# Learned estimates of DFT results for real and hypothetical materials

1. InTa₇O₁₉ (indium tantalum oxide) (space group P6̄c2), Znᵢ: an ML model of the study of a defect (r²SCAN, against HSE06's band edges) (remark: further charges may be stable) defect formation energy E_f (E_F at midgap, most favorable chemical potentials) -1.9 eV
2. AgGa4P3Se2 (space group P-6): ML-r²SCAN+rVV10 effective mass (holes) 0.7 mₑ
3. Mo2CoIr2CuAl2 (space group P-4m2): ML-DFT (r2SCAN) formation energy from the elements -0.4 eV per atom
4. intermetallic Sc₄Co₂Sn₅ (space group Amm2): ML-DFT (r2SCAN) formation energy from the elements -0.5 eV per atom
5. monolayer MoS2 on CuZn(110): ML-r²SCAN+rVV10 unrelaxed separation energy per unit area 0.7 J m-2
6. ScAlN₂(010) (Pmc2₁) [wurtzite (10-10)]/Cu₂O(111) (Pn3̄m) junction: ML-r²SCAN+rVV10 (remark: this method failed a lab check) work of separation W_sep 2.3 J m-2
7. intermetallic ThAu₂ (space group P6/mmm), (101̄1) surface plane: ML-DFT (r2SCAN) work function 3.5 eV
8. a-Ge–Si–Sb–Se (28 at.% Ge, 19 at.% Si, 12 at.% Sb and 41 at.% Se): ML-r²SCAN+rVV10 (remark: a learned potential made the glass) dens. 4.4 g cm⁻³
9. Ag (space group P6₃/mmc), dilute Au solute: ML-DFT (r2SCAN) heat of solution ΔH_sol from the pure element -0.1 eV
10. Han blue (BaCuSi₄O₁₀), thulium-on-copper substitution: ML-DD-RSH-CAM (remark: further charges may be stable; 4f levels left out) acceptor ionization energy (0/-1) 6.6 eV
11. Be₄Hg₂O₃ (beryllium mercury oxide) (space group P3̄m1), (0001) surface plane: ML-DFT (r2SCAN) work function 4.8 eV
12. film of amorphous Si₀.₈Y₀.₂O₁.₆₃N₀.₁₈ on GaAs: ML-r²SCAN with hybrid band edges (remark: a learned potential made the glass; this method failed a lab check) electron barrier height 3.2 eV
13. C₅H₃BrOS (space group P2₁/c): ML-HSE06 with spin-orbit coupling where it matters, over all directions conduction-band effective mass 4 mₑ
14. intermetallic LuHf₆Co₅Ir₈ (space group Cccm): ML-DFT (r2SCAN) plasma frequency ω_p 2.8 eV
15. Sr₆V₂Cd₃Ge₃Sb₁₂ (space group Pnma), (001) surface plane, from the bulk band edges: ML-hybrid DFT (HSE06) VBM depth below vacuum 4.3 eV
16. Rb2Mg2Te3 (space group C2/c): ML-r²SCAN+rVV10 K_0 21 GPa
17. Zr₂Ag/GaSb(001): ML-r²SCAN with HSE06 band edges (remark: this method failed a lab check) electron barrier height 0.3 eV
18. Rb₂SiSe₃ (space group C2/m): ML-r²SCAN+rVV10 elastic shear modulus 7 GPa
19. Si₇H₅C₃N₁₃ (space group C2/m): ML-DFT (r2SCAN) r2SCAN high-frequency relative permittivity 3.0
20. AgZnAsO4 (space group I-4): ML-DFT (r2SCAN) conduction-band effective mass 0.4 mₑ
21. ML h-BN/Pt₃Sn(111): ML-r²SCAN+rVV10 unrelaxed separation energy per unit area 0.4 J m-2
22. film of Ti(0001) on PbF₂(111): ML-r²SCAN+rVV10 (remark: this method failed a lab check) work of separation W_sep 2.9 J m-2
23. TlRb₃Cd₄Cl₁₂ (thallium rubidium cadmium chloride) (space group Pm), (111) surface plane: ML-r²SCAN+rVV10 surface energy γ 0.3 J m-2
24. Lu₂PuGa₂Co₂Ge (space group Cmcm), (041) surface plane: ML-r²SCAN+rVV10 surface energy γ 1.6 J m-2
25. CaMg₂RuO₆ (calcium magnesium ruthenium oxide) (space group P2₁/c), (001) surface plane: ML-DFT (r2SCAN) surface energy γ 1.0 J m-2
26. Zn₀.₆₈₇₅Cd₀.₃₁₂₅S/Cd₀.₃₁₂₅Mg₀.₆₈₇₅S interface, (110) orientation, at the in-plane lattice constant of GaAs: ML-HSE06 + spin-orbit coupling (remark: this method failed a lab check) valence band lineup (Zn₀.₆₈₇₅Cd₀.₃₁₂₅S measured from Cd₀.₃₁₂₅Mg₀.₆₈₇₅S) 0.6 eV
27. Cd₃Sr/amorphous HfO₂: ML-DFT (r2SCAN) (remark: a learned potential made the glass) unrelaxed interfacial separation energy per unit area 1.8 J m-2
28. C₅H₈N₄O (space group P2₁/c): ML-r²SCAN+U effective mass (holes) 7 mₑ
29. SrZnSe₂ (strontium zinc selenide) (space group Pnma): ML-r²SCAN+rVV10 ε(0) 14
30. Ba₅Sr₂P₄O₂ (space group C2/m): ML-r²SCAN+rVV10 conduction-band effective mass 0.8 mₑ
31. B₂P₂Br₃Cl₃ (space group P2/m): ML-r²SCAN+rVV10 estimated band-gap energy 2.8 eV
32. La₂Sb/GaN(101̄0): ML-DFT (r2SCAN) interface energy -0.2 J m-2